None of the values below was calculated or measured; each is a machine-learned estimate of what the named method would yield. Some random noise has been added.

The short answer is that the ML-estimated r2SCAN interfacial work of separation for an overlayer of Ru(0001) on Ta2C(01-12) (anti-CdI2 structure) with 12.1 atoms of O per square nanometre at the buried interface (remark: not checked against measurements) is 0.99 J/m2.
Turning to an interstitial Al atom as a nearest neighbour of interstitial Zr in SiGe, ordered as zinc blende (the real alloy is random), the ML-estimated HSE06 association energy (energy released on pairing, with all species neutral) amounts to 1.1 eV.
In ML-estimated r2SCAN+rVV10, the work of separation associated with Be(0001) on Mo-ended MoB2(0001) (rhombohedral MoB2 structure) with 11.2 H atoms per square nanometre where the two meet (remark: this method has passed no lab check, and failed one on pairs that react) is about 2.26 J/m².
The table lists the ML-estimated HSE06 pair binding energy for the V_La defect immediately neighbouring an interstitial Hf atom in La2O3 (P-3m1) (remark: all defects neutral) as 9.03 eV.
The ML-estimated HSE06 prediction for the binding energy of the added interstitial of Cu at an interstitial site trapped by the dopant-decorated vacancy Se2V in Ge (remark: all defects neutral) is 2.6 eV.
The ML-estimated HSE06 prediction for the incremental binding energy (separate cluster and interstitial minus the combined complex, all neutral) of the complex formed when interstitial Co joins a single Te2V defect in Ge (Fd-3m) is 2.5 eV.
With ML-estimated r2SCAN+rVV10, the work of separation for a layer of RuAl(110) on a substrate of TiC(001) (rock salt structure) with H at 0.42 monolayer coverage sandwiched between them (remark: this method has passed no lab check, and failed one on pairs that react) is about 2.0 J/m².
For the 1NN complex of Cu on the Mg sublattice with substitutional Sb on the O site in rock-salt MgO, the pairing energy (isolated neutral defects minus neutral pair, positive if bound) at the ML-estimated HSE06 level of theory is 1.9 eV.
Density functional theory with ML-estimated HSE06 puts the defect-defect binding energy for the Ti-on-Si substitution paired with substitutional Ti at nearest-neighbour distance in Si (remark: all defects neutral) at 2.0 eV.
The predicted segregation energy (energy change on moving the dopant from inside the semiconductor to its most stable interface site) for one Na atom in an interstitial position at the buried interface of Y5Ge3 (Mn5Si3 type)-covered Si(111) (remark: an idealized interface), using ML-estimated r2SCAN, is about -1.0 eV.
The binding energy (energy released when two neutral defects form a neutral pair) for SiC (P63mc) with the Zn interstitial sitting right next to Zn at an interstitial site, according to ML-estimated HSE06, is 1.7 eV.
According to ML-estimated HSE06, the binding energy for a defect pair in ZrSiO4 (I41/amd) with H occupying one O site next to one Nb atom in an interstitial position (remark: all defects neutral) equals about 1.8 eV.
The ML-estimated HSE06 prediction for the defect-pair binding energy (all species neutral, positive for attraction) of the nearest-neighbour configuration of a single Al adatom and a vacancy on the W sublattice in monolayer WS2 is 5.07 eV.
